Formula, Symmetry, Theory, Worst-axis resistivity scaling figure of merit ρ0 × λ [×10⁻¹⁶ Ω m²]
orthorhombic Ag₈Sc₇LaSb₈, Immm, ML-DFT (r2SCAN), 58
orthorhombic Ir₆Co₅Fe, Immm, ML-DFT (r2SCAN), 12
monoclinic In₃AgCr₂, Cm, ML-DFT (r2SCAN), 37
tetragonal SnTa₂Si₂, P4/mnc, ML-DFT (r2SCAN), 32
Hf2RuGa3, R-3m, ML-DFT (r2SCAN), 15
monoclinic PtNb₂S₇, C2/m, ML-r2SCAN+rVV10, 789
LaZr2Ga2, P4/mbm, ML-DFT (r2SCAN), 23
Sc2RhZn, P4/mmm, ML-DFT (r2SCAN), 13
Hf2Tc6GeMo3C6, Cm, ML-DFT (r2SCAN), 32
Sc5Au2Se, Pnma, ML-DFT (r2SCAN), 74
ScZrPt, Cm, ML-DFT (r2SCAN), 36
orthorhombic Sr₃PdSc, Cmmm, ML-DFT (r2SCAN), 55